These calculated values have been blurred a little, so none is exact

{"compound": "m-zirconium dioxide", "system": "O_i–O_i complex", "method": "approximate HSE06", "transition level above valence band (+2/+1) [eV]": 1.07}
{"compound": "alpha-aluminum oxide", "space_group": "R-3c", "system": "V_Al–Y_Al complex", "method": "approximate HSE06", "remark": "Y_Al–v_Al(+2) can rearrange into a lower defect; the host may rearrange around Y_Al–v_Al(+2); Y_Al–v_Al(+1) can rearrange into a lower defect; the host may rearrange around Y_Al–v_Al(+1); Y_Al–v_Al can rearrange into a lower defect", "transition level above valence band (+2/+1) [eV]": 1.29}
{"compound": "alpha-quartz GeO2", "space_group": "P3121", "system": "Al on Ge's site next to a vacancy of O", "method": "approximate HSE06", "transition level above valence band (0/-1) [eV]": 3.51}
{"compound": "cubic Sc2O3", "space_group": "Ia-3", "system": "Si on Sc's site next to Si on Sc's site", "method": "approximate HSE06", "transition level above valence band (+3/+2) [eV]": 0.39}
{"compound": "monoclinic hafnia", "space_group": "P21/c", "system": "Si_Hf–N_O complex", "method": "approximate HSE06", "transition level above valence band (+3/+2) [eV]": 1.45}
{"compound": "ordered Hf0.5Zr0.5O2", "space_group": "Pc", "system": "W_Hf–C_O complex, ordered alloy phase", "method": "approximate HSE06", "remark": "the host may rearrange around C_O–W_Hf(+8); C_O–W_Hf(+8) may not be converged; the host may rearrange around C_O–W_Hf(+6); C_O–W_Hf(+6) may not be converged", "transition level above valence band (+8/+6) [eV]": 2.06}
{"compound": "silicon", "system": "V_Si–Bi_Si complex", "method": "approximate HSE06", "remark": "at or just beyond a band edge in HSE06", "transition level above valence band (-1/-2) [eV]": 0.71}
{"compound": "zinc-blende InP", "space_group": "F-43m", "system": "P vacancy", "method": "approximate HSE06", "transition level above valence band (+1/-1) [eV]": 1.17}
{"compound": "α-quartz SiO2", "space_group": "P3221", "system": "S on O's site", "method": "approximate HSE06", "remark": "at or just beyond a band edge in HSE06", "transition level above valence band (0/-1) [eV]": 7.89}
{"compound": "gallium nitride", "system": "V_N–In_Ga complex", "method": "approximate HSE06", "remark": "at or just beyond a band edge in HSE06", "transition level above valence band (0/-1) [eV]": 2.96}
{"compound": "h-boron nitride", "system": "V_B–Mg_B complex", "method": "approximate HSE06", "remark": "Mg_B–v_B(-1) has rearranged away from the named sites; Mg_B–v_B(-2) may not be converged; Mg_B–v_B can rearrange into a lower defect", "transition level above valence band (-1/-2) [eV]": 2.89}
{"compound": "2H-tungsten diselenide", "space_group": "P63/mmc", "system": "P_Se–Mo_W complex", "method": "approximate HSE06", "transition level above valence band (0/-1) [eV]": 0.15}
{"compound": "zinc-blende ZnSe", "space_group": "F-43m", "system": "vacancy of Se next to a vacancy of Se", "method": "approximate HSE06", "transition level above valence band (+4/+2) [eV]": 0.5}
{"compound": "zinc telluride", "system": "V_Zn–N_Te complex", "method": "approximate HSE06", "remark": "N_Te–v_Zn(+2) can rearrange into a lower defect; the host may rearrange around N_Te–v_Zn(+2); N_Te–v_Zn(+1) can rearrange into a lower defect; the host may rearrange around N_Te–v_Zn(+1); N_Te–v_Zn can rearrange into a lower defect", "transition level above valence band (+2/+1) [eV]": 0.14}
{"compound": "wurtzite AlN", "space_group": "P63mc", "system": "Be on Al's site next to a vacancy of N", "method": "approximate HSE06", "transition level above valence band (+1/0) [eV]": 1.93}
{"compound": "4H-silicon carbide", "space_group": "P63mc", "system": "H_i–O_C complex", "method": "approximate HSE06", "transition level above valence band (+3/+1) [eV]": 0.52}